Estimates, from a fitted model

Columns: ML-estimated band gap [eV]; ML-estimated formation enthalpy [eV/atom]
SrSe0.99S0.01: 3.93 -2.3
Cd3TeSe2: 1.47 -0.65
GdBTa2O8: 4.87 -3.2
TaDySr2O6: 4.53 -3.5
Y1.32In0.68O3: 4.24 -3.2
Cs2Ga2P2Se9: 2.40 -0.74
PSCl: 3.11 -0.50
Rb0.95Tl0.05ErS2: 3.70 -2.1